Predictions of a model fitted to DFT for materials that may not exist.

a-As56Se4S40 by ML-HSE (remark: a learned potential made the glass) -> predicted band gap Eg excluding band-tail states 2.28 eV